Estimates from a network trained on simulations for materials that may not exist

orthorhombic YF3(010)/pyrochlore Bi2Ru2O7(111) was studied in ML-r2SCAN+rVV10, where its shortest distance across equals 2.28 Å.
B1 LiH(100)/rhombohedral CdCN2(11-20) was studied in ML-r2SCAN+rVV10, where its shortest distance across equals 2.04 Å.
cubic GaP(111)B/CdI2-type PdTe2(0001), coincidence cell 2 was studied in ML-r2SCAN+rVV10, where its shortest distance across equals 2.47 Å.
C2/m In2Si2O7(010) on P21/c As2Se3(010) was studied in ML-r2SCAN+rVV10, where its shortest distance across equals 2.43 Å.
Within ML-r2SCAN+rVV10, fcc Cu(110)/tetragonal InGaSb2(100) [zincblende (110)], coincidence cell 2 is found to have a shortest distance across of 2.48 Å.
cubic Si(100)/tetragonal AlGaAs2(100) [zincblende (110)], coincidence cell 3 was studied in ML-r2SCAN+rVV10, where its shortest distance across equals 2.35 Å.
P63/mmc Be(0001) on Fm-3m Rh2P(111), fit 2 was studied in ML-r2SCAN+rVV10, where its shortest distance across equals 2.18 Å.
Within ML-r2SCAN+rVV10, B1 KF(100)/face-centered cubic Pt(110) is found to have a shortest distance across of 2.16 Å.